Machine-learning estimates, not calculations

{"formula": "Ti2AlC (0001) grown on BaAg5 (0001)", "xc": "ML-r²SCAN+rVV10", "work of separation [J/m2]": 3.1}
{"formula": "VP (10-10) grown on CuAl2 (110)", "xc": "ML-r²SCAN+rVV10", "work of separation [J/m2]": 2.2}
{"formula": "Pm-3m NdZn(110) on P63/mmc MoSe2(0001)", "xc": "ML-r²SCAN+rVV10", "remark": "this method failed a lab check: work of separation", "work of separation [J/m2]": 1.1}
{"formula": "LaInO3 (100) grown on SrZnO2 (001)", "xc": "ML-r²SCAN+rVV10", "work of separation [J/m2]": 2}
{"formula": "ZnF2 (100) with a Pt (111) overlayer", "xc": "ML-r²SCAN+rVV10", "remark": "this method has passed no lab check, and failed one on pairs that react", "work of separation [J/m2]": 0.5}
{"formula": "cubic ZnS (111)A grown on BaWO4 (001)", "xc": "ML-r²SCAN+rVV10", "work of separation [J/m2]": 0.4}
{"formula": "HfTe2 (0001) grown on Al (100)", "xc": "ML-r²SCAN+rVV10", "work of separation [J/m2]": 0.4}
{"formula": "ErMg (111) grown on RbTmS2 (10-14)", "xc": "ML-r²SCAN+rVV10", "remark": "this method failed a lab check: work of separation", "work of separation [J/m2]": 1.4}
{"formula": "Pd7Se4 (010) grown on ZnSe2 (110)", "xc": "ML-r²SCAN+rVV10", "remark": "this method failed a lab check: work of separation", "work of separation [J/m2]": 1.5}
{"formula": "SrAg5 (11-21) grown on TiH2 (101)", "xc": "ML-r²SCAN+rVV10", "work of separation [J/m2]": 1.4}
{"formula": "ZrRu (110) grown on CaO (100)", "xc": "ML-r²SCAN+rVV10", "remark": "this method failed a lab check: work of separation", "work of separation [J/m2]": 1.2}
{"formula": "YGe (111) grown on NbB (010)", "xc": "ML-r²SCAN+rVV10", "work of separation [J/m2]": 3.1}
{"formula": "hexagonal CdS (10-10) grown on Rb2HgO2 (001)", "xc": "ML-r²SCAN+rVV10", "work of separation [J/m2]": 0.3}
{"formula": "WB2 (0001) grown on CaAl4O7 (100)", "xc": "ML-r²SCAN+rVV10", "remark": "this method failed a lab check: work of separation", "work of separation [J/m2]": 1.9}
{"formula": "Co2B (110) grown on BaMoO4 (101)", "xc": "ML-r²SCAN+rVV10", "remark": "this method failed a lab check: work of separation", "work of separation [J/m2]": 1.1}
{"formula": "Ti2AlC (0001) grown on Ba2ZnAs2 (110)", "xc": "ML-r²SCAN+rVV10", "remark": "this method failed a lab check: work of separation", "work of separation [J/m2]": 1.5}